{"compound": "CoGa5", "space_group": "Amm2", "method": "ML-DFT (r2SCAN)", "Young modulus [GPa]": 111}
{"compound": "TlMnSeO6", "space_group": "P21/m", "method": "ML-r2SCAN+U", "largest sphere-integrated spin magnetic moment [Bohr magnetons]": 3.12}